Cu2HfO4 (space group R-3m), (01-18)-oriented surface | ML-r2SCAN+rVV10 | work function: 5.7 eV
Sc6MgRu5 (space group Immm) | ML-r2SCAN meta-GGA | energy of formation: -0.5 eV per atom
Ba2Mg2Zn7Pt5 (space group P-4m2) | ML-r2SCAN meta-GGA | plasma frequency: 4.1 eV
MgP2O6 (space group C2/c), (001) surface, from the bulk band edges | ML-r2SCAN meta-GGA | ionization potential: 9.1 eV
1L-WS2 channel with a N2O3 dielectric | ML-r2SCAN with hybrid band edges (remark: a learned potential made the glass; this method failed a lab check) | electron barrier: 1.4 eV
K3Be21Al4As5Se21 (space group Pmm2), carriers: holes | ML-HSE06 with spin-orbit coupling where it matters, averaged at 300 K, over all directions | mean hole mass in HSE06: 0.6 mₑ
K2Mo3Se18 (space group P2_1) | ML-r2SCAN meta-GGA | static permittivity: 10
Si52Se48 glass | ML-r2SCAN with HSE06's shift (remark: a learned potential made the glass; this method failed a lab check) | predicted Tauc gap: 1.9 eV
KO(110) deposited on AlGaAs2(100) [zincblende (110)] | ML-r2SCAN+rVV10 with HSE06 band edges | valence offset (film less substrate): -1.0 eV
SnOs2O6 (space group P-31m), (0001) surface | ML-r2SCAN+rVV10 | surface energy: 1.0 J/m²
Rh2P(110) grown on BeSe(110) | ML-r2SCAN+rVV10 (remark: this method failed a lab check) | work of separation: 1.2 J/m²
CdSnP2(100) deposited on InSb(110) | ML-r2SCAN+rVV10 with HSE06 band edges | valence offset (film less substrate): -0.6 eV